Properties predicted by machine learning for materials that may not exist

crystal, symmetry, functional, DOS at E_F [per eV per atom]
Ca2Sb3Si2, "C2/m, no. 12", ML-r²SCAN, 0.23
NbP3Pt3Au5, "C2/c, no. 15", ML-r²SCAN, 0.33
Ba3In2SnBi5, R3m, ML-r2SCAN+rVV10, 0.33
Pd3BaSi2, "C2/m, no. 12", ML-r²SCAN, 0.46
Zn4Co4Si2Ni5, "Immm, no. 71", ML-r²SCAN, 0.45
Sr2BiPbN5, Cmc21, ML-r2SCAN+rVV10, 0.20
Au2Nb14ZrHf6N, "C2/m, no. 12", ML-r²SCAN, 1.1
AlPtCa, "Pnma, no. 62", ML-r²SCAN, 0.45
GaPtTi2, "P4/mmm, no. 123", ML-r²SCAN, 0.59
Y3Mg2Al2, C2/m, ML-r²SCAN, 0.66
W3NbMn3Ti, "Cmmm, no. 65", ML-r²SCAN, 0.52
PtPu, "Pnma, no. 62", ML-r²SCAN, 1.1
Ga5Rh2Sr, "Immm, no. 71", ML-r²SCAN, 0.41
La9YAg2Ge4Bi7, "Amm2, no. 38", ML-r2SCAN+rVV10, 0.36
In2MgBa2, "C2/m, no. 12", ML-r²SCAN, 0.7
Au2Dy3Ge3, "Cmcm, no. 63", ML-r²SCAN, 0.35
MoRh2Ni6, P42/mnm, ML-r²SCAN, 0.9
AlAuCu2Pd2Ti2, "P-4m2, no. 115", ML-r²SCAN, 0.66
Sr6Hf5N2, Pmmn, ML-r²SCAN, 0.56
In2GaCu6Sb2Pd27Au10, "P4/mbm, no. 127", ML-r²SCAN, 0.36
HfLa2Sc5, "I4/mmm, no. 139", ML-r²SCAN, 1.3
GaFe2In, "Pmma, no. 51", ML-r²SCAN, 0.43
Mg8Zn4Pd3Pt9, P2, ML-r²SCAN, 0.27
Mg8FeGe2Mo, "Amm2, no. 38", ML-r²SCAN, 0.31